These calculated values have been blurred a little, so none is exact.

The approximate r2SCAN meta-GGA complex binding energy (positive = bound) for Be(Ga)^- + Va(As)^+ → (Be(Ga)-Va(As))^0 for Be(Ga)-Va(As) in CuAu-I ordered As2GaIn (an ordered alloy) is about 0.37 eV.
When P(Si)-Va(O) in zircon-type hafnium silicate is treated with approximate PBE0, the complex binding energy (positive = bound) for P(Si)^- + Va(O)^0 → (P(Si)-Va(O))^- is 1.15 eV.
Result for Bi(Si)-Si(i) in silicon (Si), approximate HSE06 hybrid DFT level, complex binding energy (positive = bound) for Bi(Si)^0 + Si(i)^- → (Bi(Si)-Si(i))^-: 0.61 eV.
Here the complex binding energy (positive = bound) for Fermi energy at mid-gap for F(N)-F(i) in gallium nitride (GaN) (remark: F_i can rearrange into a lower defect) is given by approximate HSE06 hybrid DFT as 2.8 eV.
As for Zn(Ga)-F(i) in gallium nitride (GaN) (remark: Zn_Ga–F_i can rearrange into a lower defect; F_i can rearrange into a lower defect), the complex binding energy (positive = bound) for Zn(Ga)^- + F(i)^0 → (Zn(Ga)-F(i))^- with approximate r2SCAN meta-GGA comes out at 0.47 eV.
In approximate PBE0, the complex binding energy (positive = bound) for Ti(Hf)^0 + Va(Hf)^4- → (Ti(Hf)-Va(Hf))^4- associated with Ti(Hf)-Va(Hf) in zircon-type hafnium silicate (remark: Ti_Hf–v_Hf(-4) may not be converged; v_Hf(-4) may not be converged) is 0.76 eV.
For O(As)-Te(As) in aluminum arsenide (AlAs) (remark: the host may rearrange around O_As–Te_As(0)), the approximate HSE06 hybrid DFT complex binding energy (positive = bound) for O(As)^- + Te(As)^+ → (O(As)-Te(As))^0 is 1.11 eV.
The approximate PBE0 functional places the complex binding energy (positive = bound) for N(O)^5+ + Si(Ge)^0 → (N(O)-Si(Ge))^5+ for N(O)-Si(Ge) in rutile germanium dioxide (P4_2/mnm, no. 136) (remark: N_O–Si_Ge(+5) may not be converged; N_O(+5) can rearrange into a lower defect; N_O(+5) may not be converged; the host may rearrange around N_O(+5)) at about 1.7 eV.
As for Sr(Hf)-Sr(Hf) in m-hafnium oxide (remark: the host may rearrange around Sr_Hf–Sr_Hf(-2); the host may rearrange around Sr_Hf(0)), the complex binding energy (positive = bound) for Sr(Hf)^2- + Sr(Hf)^0 → (Sr(Hf)-Sr(Hf))^2- with approximate r2SCAN meta-GGA comes out at about 1.22 eV.
In this work, the complex binding energy (positive = bound) for N(O)^0 + Si(Y)^+ → (N(O)-Si(Y))^+ for N(O)-Si(Y) in cubic yttrium oxide (Ia-3, no. 206) at the approximate HSE06 hybrid DFT level is about 0.63 eV.
The approximate HSE06 hybrid DFT functional places the complex binding energy (positive = bound) for Fermi energy at mid-gap for As(Si)-Si(C) in 4H-silicon carbide (P6_3mc, no. 186) (remark: As_Si–Si_C(+1) can rearrange into a lower defect; As_Si–Si_C can rearrange into a lower defect) at about 0.71 eV.
Approximate HSE06 hybrid DFT | F(O)-Va(O) in alpha-quartz silica | complex binding energy (positive = bound) for Fermi energy at the conduction band edge | about 0.5 eV
With the approximate HSE06 hybrid DFT functional, the complex binding energy (positive = bound) for C(O)^2- + Sn(Hf)^2- → (C(O)-Sn(Hf))^4- for C(O)-Sn(Hf) in monoclinic hafnium oxide (remark: some electrons of C_O–Sn_Hf(-4) may be the host's own) works out to -1.25 eV.
In the case of N on P's site next to a vacancy of Ga in zinc-blende GaP (F-43m) (remark: N_P–v_Ga can rearrange into a lower defect; v_Ga can rearrange into a lower defect), the complex binding energy (positive = bound) for Fermi energy at the conduction band edge from approximate HSE06 hybrid DFT is 0.18 eV.
For the complex binding energy (positive = bound) for N(O)^2+ + Ti(Zr)^0 → (N(O)-Ti(Zr))^2+ for N(O)-Ti(Zr) in m-zirconia, the approximate r2SCAN meta-GGA value is about 0.8 eV.
At the approximate r2SCAN meta-GGA level, the complex binding energy (positive = bound) for Zr(Hf)^0 + Li(i)^+ → (Zr(Hf)-Li(i))^+ for Zr(Hf)-Li(i) in monoclinic hafnium oxide (P2_1/c, no. 14) is 0.2 eV.
